As2Mg (P-3m1, trigonal)
functional: ML-hybrid DFT (HSE06)
estimated VBM–CBM gap: 0.04 eV

Na3Cu2O4 (Cmcm, orthorhombic)
functional: ML-hybrid DFT (HSE06)
estimated VBM–CBM gap: 2.02 eV

La6Hf4Cr5In3Te7 (C2/m, monoclinic)
functional: ML-hybrid DFT (HSE06)
estimated VBM–CBM gap: 0.00 eV

InGaP2S2 (P21)
functional: ML-hybrid DFT (HSE06)
estimated VBM–CBM gap: 2.24 eV

Sn4O5F6 (C2/m)
functional: ML-hybrid DFT (HSE06)
estimated VBM–CBM gap: 3.59 eV

HgZn2Be2S5 (Cmc21, orthorhombic)
functional: ML-DD-r²SCANH with spin-orbit coupling
estimated VBM–CBM gap: 3.72 eV

Ba2Ni(OH)6 (P21/c, monoclinic)
functional: ML-hybrid DFT (HSE06)
estimated VBM–CBM gap: 5.26 eV

C13H10ClFO3S (P-1, triclinic)
functional: ML-hybrid DFT (HSE06)
estimated VBM–CBM gap: 4.40 eV